InAs1−xPx (x = 0.25)–Al0.5Ga0.5P0.625Sb0.375 heterointerface, pseudomorphic on InP(001) / ML-HSE06 + SOC (remark: this method failed a lab check) / hole barrier from the first layer into the second: -0.08 eV
amorphous Cu58Fe31B11 / ML-r2SCAN (remark: a learned potential made the glass; the modulus is about 15% above a fully relaxed glass's) / Young's modulus: 110 GPa